# Output of a DFT surrogate for real and hypothetical materials (not calculations)

ML-HSE06 gives CuZnPS4 [I-4, tetragonal] an estimated electronic band gap of 3.24 eV. ML-r²SCAN predicts that Li2InIrS4 [R-3m, rhombohedral] (at T = 300 K) has a monoisotopic lattice thermal conductivity of 4.0 W m⁻¹ K⁻¹.